crystal & symmetry & case & functional & remark & result \\
\hline
Ca3Mn on amorphous SiO2 & - & - & ML-DFT (r2SCAN) & a learned potential made the glass; this method failed a lab check & effective work function 3.01 eV \\
Ge$_3$NaTe$_4$ & Cmmm & - & ML-r2SCAN+rVV10 & - & energy of formation -0.19 eV per atom \\
LaP$_3$Zn & C2/c & La diffusion via vacancies, ion charge: 3, path: the easiest & ML-HSE06 on a learned potential's paths & - & migration barrier 1.82 eV \\
Ca$_3$Ir & P6$_3$/mmc & calcium–iridium anti-site defect pair, charge: 0 & ML-DFT (r2SCAN) & - & energy to exchange two nearby atoms 2.94 eV \\